Estimates from a network trained on simulations for materials that may not exist (not calculations):

Formula; Symmetry; System; Functional; Remark; Result
C₉H₁₂N₂O₆; P3̄; -; ML-r2SCAN+rVV10; -; electron effective mass 7.9 electron masses
Sr₂IrPdAl₄; Amm2; -; ML-DFT (r2SCAN); -; estimated band gap 0.00 eV
C6S5; P1; -; ML-DD-r2SCANH with spin-orbit coupling; -; estimated band gap 3.05 eV
ZnCuAgF₉; P1̄; -; ML-r2SCAN+U and PBEsol+U; -; static dielectric constant 8.2
Mg(101̄0)/HfSe₂ monolayer contact; -; -; ML-r2SCAN+rVV10; -; unrelaxed work of separation 0.64 J/m²
O; Pnnm; (100) surface; ML-r2SCAN+D4; -; surface energy 0.37 J/m²
Y11RbNb3ReO28; P1; -; ML-hybrid DFT (HSE06); -; formation energy -3.25 eV per atom
BeCdCaO₃; P1̄; -; ML-DFT (r2SCAN); -; hole mass 2.37 m_e
Fe₆VGa; Pm3̄; -; ML-DFT (r2SCAN); -; plasma frequency 3.54 eV
amorphous Si57Y28Mg15 oxynitride with 5% N; -; -; ML-hybrid DFT (HSE06); a learned potential made the glass; estimated gap with tail states 5.17 eV
Hg₂Si₂Sb₃P; C2; -; ML-r2SCANh; -; static dielectric constant 21.4
Al₃Si₇C₈S₂; P4̄m2; -; ML-DFT (r2SCAN); -; shear modulus 119 GPa
Ca₂RhVO₆; P2₁/c; -; ML-r2SCAN+U; -; electron effective mass 0.90 electron masses
BaSr₂ZrO₅; Immm; (100)-oriented surface, from the bulk band edges; ML-DFT (r2SCAN); -; ionization energy 3.98 eV
YSc₅Sb₆; C2/m; (100)-oriented surface; ML-r2SCAN+rVV10; -; surface energy 0.77 J/m²
melt-quenched amorphous (Bi₂O₃)₀.₄₉₁(B₂O₃)₀.₂₃₃(HfO₂)₀.₂₇₆; -; -; ML-r2SCAN+rVV10; a learned potential made the glass; Young's modulus 55 GPa
ZrTa₂N₂; Immm; (001)-oriented surface; ML-DFT (r2SCAN); -; surface energy 2.27 J/m²
Ti₃SF₄Cl₃; P3; -; ML-hybrid DFT (HSE06); -; estimated band gap 2.55 eV
Li₃GaGeO₅; Pna2₁; -; ML-DFT (r2SCAN); without LO-TO splitting; highest zone-center phonon 822 cm⁻¹
Tl₃GaN₄; P4̄3m; -; ML-DD-r2SCANH with spin-orbit coupling; -; estimated band gap 0.12 eV
Sc₃SnB₅; P3̄m1; (0001)-oriented surface; ML-DFT (r2SCAN); -; surface energy 0.58 J/m²
Pr5Si2O8(TiO3)3F; P-1; Mg on Pr's site, in the growth that favours it most; ML-r2SCAN with HSE06 band edges; further charges may be stable; formation energy with Fermi level in mid gap 1.46 eV
SrCeV₂O₈; P3̄m1; -; ML-DFT (r2SCAN); -; hole mass 2.74 m_e
Sr₂Au₄In₃Si; P4̄m2; -; ML-DFT (r2SCAN); -; plasma frequency 4.72 eV
ThCd; P4/mmm; -; ML-DFT (r2SCAN); -; bulk modulus 68 GPa
SrAg₂Ta₄O₁₂; P4/nbm; -; ML-DFT (r2SCAN); -; electron effective mass 0.67 electron masses
Co₄PdAs₃; Imm2; -; ML-DFT (r2SCAN); -; estimated band gap 0.00 eV
amorphous Si80Ca14Fe6 oxynitride with 35% N; -; -; ML-DFT (r2SCAN); a learned potential made the glass; static dielectric constant 7.31
β-Al₀.₅In₀.₂₅Ga₁.₂₅O₃/β-(AlₓGa₁₋ₓ)₂O₃ (x = 0.375) heterojunction, pseudomorphic on β-Al₀.₅Ga₁.₅O₃(010); -; -; an ML model of a dielectric-dependent hybrid + SOC; this method failed a lab check; hole barrier from the first layer into the second 0.10 eV
Cs₄Zr₃Ge₆CO₁₈; P1; -; ML-r2SCAN+rVV10; -; bulk modulus 62 GPa
Na2ZnC2O5; P21/c; -; ML-DFT (r2SCAN); -; estimated band gap 4.47 eV
wurtzite-derived Zn₃MoN₄; -; (010)-oriented surface; an ML model of the study of adsorption in HSE06+D4 (starting from r2SCAN's structures); -; adsorption energy of O by HSE06+D4 2.50 eV